Machine-learning estimates, not calculations

- C49 HfGe2(010) on a monoclinic NbSb2(20-1) substrate: ML-predicted r²SCAN+rVV10 work of separation 2.01 J/m²